Output of a DFT surrogate for known or invented materials.

With ML-r2SCAN, we obtain for Tl2Cr3S6 in P21/m an elastic modulus c12 of 26 GPa.

With ML-r2SCAN, we obtain for Y4FeCuB2Pd2 in P63/mmc an elastic modulus c12 of 69 GPa.

Calculations on HgCr2VO6 in Cm with ML-r2SCAN+U yield an elastic modulus c12 of 87 GPa.

Calculations on AcLaS2 in R-3m with ML-r2SCAN yield an elastic modulus c12 of 43 GPa.

Calculations on InSmMg3O6 in R-3c with ML-r2SCAN yield an elastic modulus c12 of 106 GPa.

Calculations on In2Tb6C in Fm-3m with ML-r2SCAN yield an elastic modulus c12 of 34 GPa.

With ML-r2SCAN, we obtain for Co6MoTa in Pmm2 an elastic modulus c12 of 135 GPa.

With ML-r2SCAN, we obtain for CoMnAl2 in P4/mmm an elastic modulus c12 of 57 GPa.

With ML-r2SCAN, we obtain for NiCuPS2 in Cmc21 an elastic modulus c12 of 68 GPa.

Calculations on Ta8C5 in P63mc with ML-r2SCAN yield an elastic modulus c12 of 175 GPa.

With ML-r2SCAN, we obtain for Sr4MgBi3O12 in Im-3m an elastic modulus c12 of 69 GPa.

With ML-r2SCAN, we obtain for Li3Y2B3O9 in P21/c an elastic modulus c12 of 66 GPa.